Neural-network predictions for materials that may not exist (not first-principles results)

Calculations on Ca3In4O9(221) in Cmm2 with ML-r2SCAN+U yield a surface energy γ of 1.2 J m-2.
Calculations on Sr2CuCdO3S(100) in P4/nmm with ML-DFT-r2SCAN yield a surface energy γ of 0.9 J m-2.
Calculations on the (0001) surface of Sc4IrLi2Cr3HBr in R3m with ML-DFT-r2SCAN yield a surface energy γ of 0.5 J m-2.
Calculations on HfNb7N12(010) in Cm with ML-DFT-PBEsol yield a surface energy γ of 1.4 J m-2.